Sr2Ta2O7(010) (Cmcm)/BaZrO3(110) (Pm-3m); ML-r2SCAN+rVV10 (remark: this method failed a lab check); W_sep 1.12 J m-2
a-SiO2–MgO–Al2O3 (49.2 mol% SiO2, 39.1 mol% MgO, 11.7 mol% Al2O3); ML-HSE06 hybrid DFT (remark: a learned potential made the glass); predicted bandgap with tail states 5.38 eV
Sr8AuBi5 (I-4), (103) surface; ML-r2SCAN+rVV10; γ_surf 0.65 J m-2
a-BaO–B2O3 (96.4 mol% BaO, 3.6 mol% B2O3); ML-r2SCAN meta-GGA (remark: a learned potential made the glass); static relative permittivity εr 17.4
Rb3PoF8 (I-42m); ML-r2SCAN meta-GGA; formation energy -2.60 eV atom⁻¹
LaTi3O6 (P-1); ML-r2SCAN meta-GGA; formation energy -3.31 eV atom⁻¹
TaCu2Te4 (2L); ML-r2SCAN+rVV10 (remark: this method failed a lab check); work of separation W_sep 0.349 J m-2
BiTeH (P63mc); ML-r2SCAN+rVV10; G 15.0 GPa
RbMn2Cl5 (Pbcm), (100) surface, from the bulk band edges; ML-r2SCAN+rVV10; ionisation energy 6.39 eV
BaBiZnF7 (P21/c); ML-r2SCAN meta-GGA; CBM effective mass 2.39 m₀
amorphous Ag45Al41In14 oxide; ML-r2SCAN+rVV10 (remark: a learned potential made the glass); formation energy relative to the pure elements -2.03 eV atom⁻¹
LiPd3In4 (Pbam); ML-r2SCAN meta-GGA; intraband plasma frequency 6.14 eV